{"formula": "tetragonal Al2RuO6", "sg": "P-421m, #113", "case": "(Ru_Al + Al_Ru) defect complex, charge: 0", "xc": "ML-DFT (r2SCAN)", "swap energy ΔE_swap for two nearby atoms [eV]": 0.38}
{"formula": "a-Si-Sr-Al-O (cation ratio Si:Sr:Al = 47:39:14)", "xc": "an ML model of a learned potential", "dens. [g/cm³]": 3.33}